Neural-network predictions for materials that may not exist (not simulated directly):

Within ML-r²SCAN, Ca9La3Co4Pt4 [Pc] is found to have a bulk modulus B0 of 43 GPa.
MnSc2Se4 [Fd-3m] was studied in ML-r²SCAN (remark: without LO-TO splitting), where its highest Γ-point phonon frequency equals 292 cm⁻¹.
the La2FeTe2Se2 (101) surface [Pnma] was studied in ML-r²SCAN, where its vacuum work function equals 4.5 eV.
Within ML-r2SCAN+rVV10, K2CeI6 [P21/c] is found to have a hole eff. mass of 4 m0.